Estimates for ideal, clean interfaces

Task: estimate the ML-r2SCAN+rVV10 result for Pnma ScAlO3(100) grown on P42/nmc HfO2(100).
Answer: work of separation 2.35 J/m²

Q: What does ML-r2SCAN+rVV10 give for Aem2 Ta3S2(010) grown on P63/m Si3N4(10-10) (remark: this method failed a lab check: work of separation)?
A: The work of separation is 0.58 J/m².

Q: What does ML-r2SCAN+rVV10 give for P63/mmc NiSb(10-10) on I-4 Zr3Te(101)?
A: The work of separation is 2.4 J/m².

Q: What does ML-r2SCAN+rVV10 give for P-3m1 Ti2O(10-10) on Fm-3m Pd(100)?
A: The work of separation is 5.43 J/m².

Q: What does ML-r2SCAN+rVV10 give for Pm-3m ZrIr3(111) grown on I4/mcm Mo5Ge3(110)?
A: The work of separation is 4.61 J/m².

Task: estimate the ML-r2SCAN+rVV10 result for Pnma NiSi(001) grown on Pnma MoO3(100) (remark: this method failed a lab check: work of separation).
Answer: work of separation 1.57 J/m²

Task: estimate the ML-r2SCAN+rVV10 result for P21/m Nb2Se3(10-1) grown on Fm-3m Cs2PbCl6(100) (remark: this method failed a lab check: work of separation).
Answer: work of separation 0.21 J/m²

Task: estimate the ML-r2SCAN+rVV10 result for Fm-3m K2SnCl6(110) on Fm-3m HoN(100).
Answer: work of separation 0.39 J/m²

Task: estimate the ML-r2SCAN+rVV10 result for I41/amd MoB(001) grown on Pm-3n Mo3Ga(100).
Answer: work of separation 4.67 J/m²

Task: estimate the ML-r2SCAN+rVV10 result for Ce(111) on MgF2(110) (rutile structure) (remark: this method failed a lab check: a work of adhesion's change between two substrates).
Answer: work of separation 0.88 J/m²

Q: What does ML-r2SCAN+rVV10 give for P4/mmm FePt(101) grown on Fm-3m LiF(100) (remark: this method failed a lab check: work of separation)?
A: The work of separation is 0.45 J/m².

Q: What does ML-r2SCAN+rVV10 give for I4/mcm CoSn2(101) grown on I4/m Ti4O5(101)?
A: The work of separation is 2.58 J/m².

Q: What does ML-r2SCAN+rVV10 give for Fd-3m LiGa(100) on P63/mcm Y5Ge3(10-10)?
A: The work of separation is 1.8 J/m².

Task: estimate the ML-r2SCAN+rVV10 result for Fm-3m Co2FeSi(111) grown on P63/mmc ScTe(10-13).
Answer: work of separation 3.03 J/m²

Task: estimate the ML-r2SCAN+rVV10 result for R-3m KDyS2(10-14) grown on F-43m ZrCoBi(110).
Answer: work of separation 1.01 J/m²

Task: estimate the ML-r2SCAN+rVV10 result for P4/mmm Ba2Nb5O9(001) grown on P6/mmm YGa2(0001).
Answer: work of separation 2.23 J/m²

Task: estimate the ML-r2SCAN+rVV10 result for Cmcm AgCuS(001) grown on P21/m PbTi3O7(001).
Answer: work of separation 0.94 J/m²

Task: estimate the ML-r2SCAN+rVV10 result for P4/mcc TaTe4(100) grown on P42/ncm AuBr(001) (remark: this method failed a lab check: work of separation).
Answer: work of separation 0.21 J/m²

Task: estimate the ML-r2SCAN+rVV10 result for I4/mcm Hf2Ge(211) grown on P63/m Si3N4(10-10) (remark: this method failed a lab check: work of separation).
Answer: work of separation 2.83 J/m²

Task: estimate the ML-r2SCAN+rVV10 result for P-421m BaS3(101) on R-3m TlErS2(0001).
Answer: work of separation 0.4 J/m²

Q: What does ML-r2SCAN+rVV10 give for Fm-3m Cs2PtCl6(100) grown on P-3m1 Tm2O2S(01-11)?
A: The work of separation is 0.2 J/m².

Task: estimate the ML-r2SCAN+rVV10 result for Fm-3m Ir(110) grown on P6/mmm MgB2(10-10).
Answer: work of separation 5.76 J/m²

Q: What does ML-r2SCAN+rVV10 give for P63/mmc Tc(0001) on P63mc PbI2(0001) (remark: this method failed a lab check: work of separation)?
A: The work of separation is 0.53 J/m².

Q: What does ML-r2SCAN+rVV10 give for Pnnm Pd2B(110) on Ibam Ba2ZnBi2(011) (remark: this method failed a lab check: work of separation)?
A: The work of separation is 1.67 J/m².